* UNaSeAs in R3m: ML-r²SCAN shifted to the HSE06 gap RI (long-wavelength limit) 2.92
* HgCs3Se2 in R-3c: ML-r²SCAN+rVV10 shifted to the HSE06 gap RI (long-wavelength limit) 2.02